Machine-learning estimates, not calculations

Crystal; Method; Remark; Result
tetragonal ZrS(001) covered by pyrite CuS2(100); surrogate r2SCAN+rVV10; -; work of interfacial separation 0.81 J m⁻²
orthorhombic LaGaO3(001) covered by tetragonal Hf5Te4(110); surrogate r2SCAN+rVV10; this method failed a lab check: work of separation; work of interfacial separation 1.31 J m⁻²
hexagonal LaGa2(0001) covered by rock-salt NbN(100); surrogate r2SCAN+rVV10; -; work of interfacial separation 1.8 J m⁻²
hexagonal MoSe2(0001) covered by orthorhombic Pd2B(101); surrogate r2SCAN+rVV10; this method failed a lab check: work of separation; work of interfacial separation 0.84 J m⁻²
Fm-3m ThN(100) on Pm-3m YAg(111); surrogate r2SCAN+rVV10; -; work of interfacial separation 1.88 J m⁻²
trigonal CaCd2P2(10-11) covered by full-Heusler Co2MnSn(100); surrogate r2SCAN+rVV10; this method failed a lab check: work of separation; work of interfacial separation 2.32 J m⁻²
I4/m Nb5Se4(100) on Pm-3m Ni3Si(110); surrogate r2SCAN+rVV10; -; work of interfacial separation 2.35 J m⁻²
Ag(111)–Na2O(111) interface; surrogate r2SCAN+rVV10; this method failed a lab check: a work of adhesion's change between two substrates; work of separation (WoS) 0.55 J m⁻²